These calculated values have been blurred a little, so none is exact

approximate HSE06 run on HfZrO4 (space group Pc), single La atom replacing Hf paired with the Sr-on-Hf substitution at nearest-neighbour distance, an ordered alloy (remark: the host may rearrange around La_Hf–Sr_Hf(+1)) finished: depth of the +1/0 level below the CBM = 4.71 eV